According to ML-HSE06 with spin-orbit coupling where it matters, over all directions, Li4Ca3Si2N6 [C2/m] has a mean electron mass of 0.85 electron masses.
At the ML-r²SCAN+rVV10 level, Sr6TeO2S3 [C2/m] shows a mean electron mass of 0.51 electron masses.
According to ML-r²SCAN+U, CaMg4V7ZnO22 [P-1, no. 2] has a mean electron mass of 14.8 electron masses.
At the ML-r2SCAN level, KCu7Te4 [P1] shows a mean electron mass of 0.31 electron masses.